# Values estimated by a neural network for possibly hypothetical materials

tetragonal VNiCu in #107 / ML-r2SCAN / average sound velocity 3.3 km s⁻¹